At the ML-r2SCAN level, a film of LaCu2 on In2AsP(110) shows an areal energy density of the interface of -1.35 J m-2.

At the ML-r2SCAN level, PtSn2 on AlP(110) shows an areal energy density of the interface of 0.93 J m-2.